# A fitted model's guesses for real and hypothetical materials (not first-principles results)

| crystal | theory | remark | electron barrier from the first layer into the second [eV] |
|---|---|---|---|
| HgTe/MgTe0.6875Se0.3125 heterostructure on a (110) CdTe substrate | ML-HSE06 + spin-orbit coupling | this method failed a lab check | 1.47 |